Approximate values: calculated results with some random noise added.

The table lists the approximate HSE06 hybrid DFT metastable (+2/+1) charge transition level above the VBM for the O–C complex (O_i–C_Si) in β-silicon nitride (P63/m, #176) (remark: C_Si–O_i(+2) can rearrange into a lower defect; C_Si–O_i can rearrange into a lower defect; the host may rearrange around C_Si–O_i(+2)) as 0.5 eV.
The approximate PBE0 functional places the metastable (+5/+4) charge transition level above the VBM for the Hf–C complex (Hf_Ga–C_O) in beta-gallium oxide (C2/m, #12) (remark: C_O–Hf_Ga(+5) may not be converged; the host may rearrange around C_O–Hf_Ga(+5)) at about 1.9 eV.
In the approximate r2SCAN meta-GGA description of the Na–Ag complex (Na_Cd–Ag_Cd) in cubic cadmium telluride, the metastable (0/-1) charge transition level above the VBM is about 0.3 eV.
System: the O–O complex (O_N–O_N) in β-silicon nitride; functional: approximate r2SCAN meta-GGA; metastable (+1/0) charge transition level above the VBM: 1.77 eV.
In this work, the metastable (+1/0) charge transition level above the VBM for the O–S complex (O_i–S_O) in beta-gallium oxide (C2/m, #12) at the approximate HSE06 hybrid DFT level is about 2.06 eV.
Method: approximate HSE06 hybrid DFT; property: metastable (+2/+1) charge transition level above the VBM; structure: Be on Ga's site next to a vacancy of As in CuAu-I ordered InGaAs2 (P-4m2, an ordered alloy); value: about 0.48 eV.
